| crystal | space group | method | result |
|---|---|---|---|
| Ge5Rh2 | No. 166 | ML-r2SCAN meta-GGA | resistivity times mean free path along worst axis 16.5 ×10⁻¹⁶ Ω m² |
| Rh8Pt | I4/mmm | ML-r2SCAN meta-GGA | longitudinal sound speed 5.96 km/s |
| CuInSe2(101) covered by AlP(110) | - | ML-r2SCAN+rVV10 with HSE06 band edges | conduction offset (film less substrate) 0.91 eV |
| NiGeF6 | No. 148 | ML-r2SCAN meta-GGA | widest phonon gap 58 cm-1 |
| ordered Sr0.5Ca0.5Mg8Fe4 | No. 74 | ML-r2SCAN meta-GGA | interband ε2 (1.5 eV) 21.6 |
| ordered CaZn0.5Cd0.5SO4 | No. 15 | ML-r2SCAN meta-GGA | Young's modulus 80 GPa |
| Re2SiSe2O14 | No. 8 | ML-HSE06 hybrid DFT | predicted least direct gap 3.69 eV |
| AuIrSnYSO10 | No. 113 | ML-r2SCAN meta-GGA | hole mass (in the ab plane) 3.05 m_e |